Source of all values: a machine-learned model estimating the named method's output, not calculations or measurements. Some random noise has been added.

When the (Mg(In)–N(i)) defect complex in indium monophosphide (InP) is treated with ML-predicted DFT-HSE06, the binding energy of the complex (neutral pair from neutral constituents, positive = bound) is about 0.9 eV.
For the complex binding energy for neutral defects (energy cost of separating the pair) for interstitial Al paired with interstitial Ag in hexagonal BN, the ML-predicted DFT-HSE06 value is 2.1 eV.
With exchange and correlation described by ML-predicted DFT-r2SCAN, the interfacial work of separation for a film of Tl(0001) on Al-terminated AlB2(0001) with a sheet density of 1.1e15 Mn atoms per cm² at the interface (remark: not checked against measurements) is about 2.0 J/m2.
For a single Mg atom replacing Si placed at the Os (hcp)-on-Si(111) interface (remark: an idealized interface), we find the ML-predicted DFT-r2SCAN segregation energy per dopant atom to be about -3.1 eV.
In this work, the interfacial dopant segregation energy for the Au_i defect at the interface that Ge(110) forms with Yb (remark: an idealized interface) at the ML-predicted DFT-r2SCAN level is about -3.3 eV.
Property: interstitial trapping energy; system: the complex formed when interstitial Cr joins a vacancy decorated with two Bi on adjacent substitutional sites in silicon (Si) (remark: all defects neutral); ML-predicted DFT-HSE06 value: about 2.00 eV.
The entry for a vacancy of Si next to Ge on Si's site in ZrSiO4 (I41/amd) records the ML-predicted DFT-HSE06 complex binding energy (energy released on pairing) for neutral pair from neutral constituents as about 2.02 eV.
This section concerns a defect pair of an Al interstitial defect and a Cu interstitial defect in cubic CdTe, whose binding energy Eb for neutral pair from neutral constituents (energy cost of separating the pair) in ML-predicted DFT-HSE06 is 0.80 eV.
ML-predicted DFT-HSE06 predicts the binding energy (positive if they attract) (between neutral defects) for the silver–scandium complex (Ag_Si–Sc_Si) in silicon-I to be about 1.5 eV.
Method: ML-predicted DFT-HSE06; property: binding energy of the complex for neutral pair from neutral constituents (positive means attraction); structure: a defect pair of a Zr-for-In substitution and Mo in an interstitial position in ZB InP; value: 0.81 eV.
If you need the relaxed adhesion energy (work per area to split the interface, minimized over which surface keeps the impurity) for Ir(111) on Ru-terminated RuSi(111) with 2.3e14 atoms/cm² of C trapped beneath the film (remark: this method has passed no lab check, and failed one on pairs that react), ML-predicted r2SCAN+rVV10 gives about 3.79 J/m2.
The best-site segregation energy (interface minus semiconductor interior) that ML-predicted DFT-r2SCAN assigns to a single Al interstitial at the buried interface of NiSi2-covered Si(110) (remark: an idealized interface) is about -0.9 eV.
Density functional theory with ML-predicted r2SCAN+rVV10 puts the relaxed work of adhesion for the interface between Pd(111) and ZnO(11-20) containing O at 2.3 atoms per nm² (remark: this method failed a lab check: a work of adhesion's change between two substrates) at about 1.4 J/m2.
The table lists the ML-predicted DFT-r2SCAN relaxed work of separation (impurity left on the energetically preferred surface) for the Au(111)/TiN(110) stack with H at a dose of 4.6e14 cm^-2 between the layers (remark: not checked against measurements) as about 1.6 J/m2.
Property: film-substrate work of separation (including relaxation, with the impurity remaining on the surface where it is more stable); system: Ba(110)/Ni2Si(100) with O at a coverage of 1.17 ML between film and substrate (remark: this method has passed no lab check, and failed one on pairs that react); ML-predicted r2SCAN+rVV10 value: about 0.56 J/m2.
System: the Nb interstitial at the interface that Si(100) forms with RhSb (remark: an idealized interface); functional: ML-predicted DFT-r2SCAN; segregation energy per dopant atom: -2.2 eV.
